Surrogate-model predictions

At the ML-estimated HSE06 level, W on Hf's site next to interstitial Fe in monoclinic HfO2 in P21/c shows a binding energy (positive if they attract) (Fermi level at mid-gap) of 0.15 eV.
According to ML-estimated HSE06, a pair made of a Zn dopant on an Al site and a Cl interstitial in corundum (Al2O3) has a binding energy (positive if they attract) (Zn_Al(0) + Cl_i(+1) → Zn_Al–Cl_i(+1)) of 0.92 eV.
According to ML-HSE06, a pair made of an As dopant on an O site and a Li interstitial in α-quartz SiO2 has a binding energy (positive if they attract) (Fermi level at the valence band's top) of -1.24 eV.